Neural-network predictions

As$_6$FeNb$_3$O$_{18}$ (P1) was studied in ML-r2SCAN+U, where its DOS effective mass m*$_{DOS}$ (holes) equals 8 m₀.